amorphous SiO2/HfO2 with an oxide layer of 75% Bi and 25% Sn was studied in ML-r2SCAN (remark: a learned potential made the glass; this method failed a lab check; the HfO2 is largely crystalline), where its threshold voltage shift equals -0.538 V.
Within ML-r2SCAN, amorphous SiO2/HfO2 with a mixed-oxide dipole layer (75% Na, 25% Sr) (remark: a learned potential made the glass; this method failed a lab check; the HfO2 is largely crystalline) is found to have a threshold voltage shift of -1.528 V.
amorphous SiO2/HfO2 with a mixed-oxide dipole layer (50% Ce, 50% Y) was studied in ML-r2SCAN (remark: a learned potential made the glass; this method failed a lab check; the HfO2 is largely crystalline), where its threshold voltage shift equals -0.450 V.
amorphous SiO2/HfO2 with an oxide layer of 75% Ba and 25% Pa was studied in ML-r2SCAN (remark: a learned potential made the glass; this method failed a lab check; the HfO2 is largely crystalline), where its threshold voltage shift equals -1.038 V.
Within ML-r2SCAN, amorphous SiO2/HfO2 with a mixed-oxide dipole layer (50% Al, 50% V) (remark: a learned potential made the glass; this method failed a lab check; the HfO2 is largely crystalline) is found to have a threshold voltage shift of 0.029 V.
amorphous SiO2/HfO2 with a mixed-oxide dipole layer (75% Na, 25% Ti) was studied in ML-r2SCAN (remark: a learned potential made the glass; this method failed a lab check; the HfO2 is largely crystalline), where its threshold voltage shift equals -1.326 V.
Within ML-r2SCAN, amorphous SiO2/HfO2 with an oxide layer of 75% Sm and 25% Ta (remark: a learned potential made the glass; this method failed a lab check; the HfO2 is largely crystalline) is found to have a threshold voltage shift of -0.357 V.
Within ML-r2SCAN, amorphous SiO2/HfO2 with an oxide layer of 50% V and 50% Ho (remark: a learned potential made the glass; this method failed a lab check; the HfO2 is largely crystalline) is found to have a threshold voltage shift of -0.196 V.
amorphous SiO2/HfO2 with a mixed-oxide dipole layer (50% Ho, 50% Tl) was studied in ML-r2SCAN (remark: a learned potential made the glass; this method failed a lab check; the HfO2 is largely crystalline), where its threshold voltage shift equals -0.776 V.
Within ML-r2SCAN, amorphous SiO2/HfO2 with a mixed-oxide dipole layer (75% Dy, 25% Sn) (remark: a learned potential made the glass; this method failed a lab check; the HfO2 is largely crystalline) is found to have a threshold voltage shift of -0.311 V.
amorphous SiO2/HfO2 with a mixed-oxide dipole layer (75% Ta, 25% La) was studied in ML-r2SCAN (remark: a learned potential made the glass; this method failed a lab check; the HfO2 is largely crystalline), where its threshold voltage shift equals -0.264 V.
amorphous SiO2/HfO2 with an oxide layer of 75% Te and 25% Sm was studied in ML-r2SCAN (remark: a learned potential made the glass; this method failed a lab check; the HfO2 is largely crystalline), where its threshold voltage shift equals -0.700 V.
Within ML-r2SCAN, amorphous SiO2/HfO2 with a mixed-oxide dipole layer (50% Ac, 50% Gd, 10.9×10¹⁴ cations/cm²) (remark: a learned potential made the glass; this method failed a lab check; the HfO2 is largely crystalline) is found to have a threshold voltage shift of -0.547 V.
Within ML-r2SCAN, amorphous SiO2/HfO2 with a mixed-oxide dipole layer (75% Zr, 25% Li) (remark: a learned potential made the glass; this method failed a lab check; the HfO2 is largely crystalline) is found to have a threshold voltage shift of -0.362 V.
Within ML-r2SCAN, amorphous SiO2/HfO2 with a mixed-oxide dipole layer (75% P, 25% Ta) (remark: a learned potential made the glass; this method failed a lab check; the HfO2 is largely crystalline) is found to have a threshold voltage shift of -0.524 V.
Within ML-r2SCAN, amorphous SiO2/HfO2 with a mixed-oxide dipole layer (50% Sm, 50% Ca) (remark: a learned potential made the glass; this method failed a lab check; the HfO2 is largely crystalline) is found to have a threshold voltage shift of -0.729 V.
Within ML-r2SCAN, amorphous SiO2/HfO2 with a mixed-oxide dipole layer (75% Ac, 25% Zr) (remark: a learned potential made the glass; this method failed a lab check; the HfO2 is largely crystalline) is found to have a threshold voltage shift of -0.507 V.
Within ML-r2SCAN, amorphous SiO2/HfO2 with a mixed-oxide dipole layer (75% Ti, 25% Ga) (remark: a learned potential made the glass; this method failed a lab check; the HfO2 is largely crystalline) is found to have a threshold voltage shift of -0.010 V.
Within ML-r2SCAN, amorphous SiO2/HfO2 with a mixed-oxide dipole layer (50% Nd, 50% U, 3.6×10¹⁴ cations/cm²) (remark: a learned potential made the glass; this method failed a lab check; the HfO2 is largely crystalline) is found to have a threshold voltage shift of -0.281 V.
Within ML-r2SCAN, amorphous SiO2/HfO2 with a mixed-oxide dipole layer (75% P, 25% Nd) (remark: a learned potential made the glass; this method failed a lab check; the HfO2 is largely crystalline) is found to have a threshold voltage shift of -0.495 V.
Within ML-r2SCAN, amorphous SiO2/HfO2 with a mixed-oxide dipole layer (75% Cs, 25% Lu) (remark: a learned potential made the glass; this method failed a lab check; the HfO2 is largely crystalline) is found to have a threshold voltage shift of -1.739 V.
an amorphous SiO2–HfO2 dielectric stack incorporating an interlayer of vanadium oxide was studied in ML-r2SCAN (remark: a learned potential made the glass; this method failed a lab check; the HfO2 is largely crystalline), where its threshold voltage shift equals -0.233 V.
amorphous SiO2/HfO2 with an oxide layer of 75% Ag and 25% C was studied in ML-r2SCAN (remark: a learned potential made the glass; this method failed a lab check; the HfO2 is largely crystalline), where its threshold voltage shift equals -0.923 V.
Within ML-r2SCAN, amorphous SiO2/HfO2 with an oxide layer of 50% Ce and 50% Nb (remark: a learned potential made the glass; this method failed a lab check; the HfO2 is largely crystalline) is found to have a threshold voltage shift of -0.437 V.
Within ML-r2SCAN, amorphous SiO2/HfO2 with a mixed-oxide dipole layer (75% V, 25% Rb) (remark: a learned potential made the glass; this method failed a lab check; the HfO2 is largely crystalline) is found to have a threshold voltage shift of -0.885 V.
Within ML-r2SCAN, amorphous SiO2/HfO2 with a mixed-oxide dipole layer (75% Sr, 25% Y) (remark: a learned potential made the glass; this method failed a lab check; the HfO2 is largely crystalline) is found to have a threshold voltage shift of -1.012 V.
amorphous SiO2/HfO2 with a mixed-oxide dipole layer (50% Na, 50% Mo) was studied in ML-r2SCAN (remark: a learned potential made the glass; this method failed a lab check; the HfO2 is largely crystalline), where its threshold voltage shift equals -1.106 V.
amorphous SiO2/HfO2 with a mixed-oxide dipole layer (75% Lu, 25% Sr) was studied in ML-r2SCAN (remark: a learned potential made the glass; this method failed a lab check; the HfO2 is largely crystalline), where its threshold voltage shift equals -0.497 V.
Within ML-r2SCAN, amorphous SiO2/HfO2 with an oxide layer of 75% Zr and 25% Rb (remark: a learned potential made the glass; this method failed a lab check; the HfO2 is largely crystalline) is found to have a threshold voltage shift of -0.674 V.
an amorphous SiO2–HfO2 dielectric stack incorporating an interlayer of rubidium oxide was studied in ML-r2SCAN (remark: a learned potential made the glass; this method failed a lab check; the HfO2 is largely crystalline), where its threshold voltage shift equals -2.192 V.
Within ML-r2SCAN, amorphous SiO2/HfO2 with a mixed-oxide dipole layer (50% Ge, 50% Sm) (remark: a learned potential made the glass; this method failed a lab check; the HfO2 is largely crystalline) is found to have a threshold voltage shift of -0.263 V.
amorphous SiO2/HfO2 with an oxide layer of 75% V and 25% Mg was studied in ML-r2SCAN (remark: a learned potential made the glass; this method failed a lab check; the HfO2 is largely crystalline), where its threshold voltage shift equals -0.198 V.